Estimates for ideal, clean interfaces

Sr₃SnO (110)/RbHoSe₂ (101̄4) by ML-predicted r²SCAN+rVV10 (remark: this method failed a lab check: work of separation) → work of separation (WoS) 0.75 J m-2
I4/mmm TaNi2(001) on P4/nmm ZrS(001) by ML-predicted r²SCAN+rVV10 → work of separation (WoS) 1.98 J m-2
4H silicon carbide (112̄0)/tantalum(V) nitride (110) by ML-predicted r²SCAN+rVV10 → work of separation (WoS) 2.12 J m-2
YPt₂ (100)/zinc aluminum selenide (100) by ML-predicted r²SCAN+rVV10 (remark: this method failed a lab check: work of separation) → work of separation (WoS) 1.23 J m-2
palladium monosilicide (011)/Cs₂P₃ (111) by ML-predicted r²SCAN+rVV10 (remark: this method failed a lab check: work of separation) → work of separation (WoS) 0.74 J m-2
sodium (100)/HgCdO₂ (100) by ML-predicted r²SCAN+rVV10 (remark: this method failed a lab check: work of separation) → work of separation (WoS) 1.15 J m-2
sodium (100)/aluminum arsenide (100) by ML-predicted r²SCAN+rVV10 (remark: this method failed a lab check: work of separation) → work of separation (WoS) 1.29 J m-2
Fm-3m SrS(100) on P4/nmm TmOI(001) by ML-predicted r²SCAN+rVV10 → work of separation (WoS) 0.25 J m-2
indium bismuthide (001)/niobium (100) by ML-predicted r²SCAN+rVV10 → work of separation (WoS) 2.6 J m-2
zinc (0001)/aluminum (111) by ML-predicted r²SCAN+rVV10 → work of separation (WoS) 1.42 J m-2
hexagonal gallium nitride (0001)A/cesium dichloroiodide (011̄2) by ML-predicted r²SCAN+rVV10 → work of separation (WoS) 1.01 J m-2
terbium (0001)/barium fluoride (111) by ML-predicted r²SCAN+rVV10 (remark: this method failed a lab check: work of separation) → work of separation (WoS) 0.51 J m-2
Fd-3m La2Hf2O7(110) on Pm-3m CsAu(110) by ML-predicted r²SCAN+rVV10 → work of separation (WoS) 0.55 J m-2
tungsten carbide (112̄0)/Pd₄Se (100) by ML-predicted r²SCAN+rVV10 → work of separation (WoS) 4.55 J m-2
film of ruthenium aluminide (110) on lithium tantalate (112̄0) by ML-predicted r²SCAN+rVV10 (remark: this method failed a lab check: a work of adhesion's change between two substrates) → interfacial cleavage energy 1.95 J m-2
Ga(010) on B-ended HfB2(0001) (aluminium diboride structure) by ML-predicted r²SCAN+rVV10 (remark: this method has passed no lab check, and failed one on pairs that react) → interfacial cleavage energy 2.99 J m-2
thulium (0001)/cadmium telluride (111)B by ML-predicted r²SCAN+rVV10 (remark: this method failed a lab check: work of separation) → work of separation (WoS) 2.1 J m-2
film of osmium (0001) on SrVO₃ (110) by ML-predicted r²SCAN+rVV10 (remark: this method has passed no lab check, and failed one on pairs that react) → interfacial cleavage energy 1.42 J m-2
ZrIr₃ (100)/PtSn (101̄1) by ML-predicted r²SCAN+rVV10 → work of separation (WoS) 3.66 J m-2
Nb₃B₄ (101)/HgIn (011̄2) by ML-predicted r²SCAN+rVV10 → work of separation (WoS) 2.38 J m-2
YIr₂ (110)/hafnium oxide (010) (Pbca) by ML-predicted r²SCAN+rVV10 (remark: this method failed a lab check: work of separation) → work of separation (WoS) 1.87 J m-2
LaPt₂ (111)/V₃Ge (100) by ML-predicted r²SCAN+rVV10 → work of separation (WoS) 3.37 J m-2
Ti₆O (0001)/molybdenum monocarbide (112̄0) by ML-predicted r²SCAN+rVV10 → work of separation (WoS) 6.04 J m-2
NdGa₂ (101̄2)/tin (110) by ML-predicted r²SCAN+rVV10 → work of separation (WoS) 1.89 J m-2